# Learned estimates of DFT results (not calculations)

| Formula | Theory | ρ [g cm⁻³] |
|---|---|---|
| amorphous Ta61La23S16 oxide | an ML model of a learned potential | 6.09 |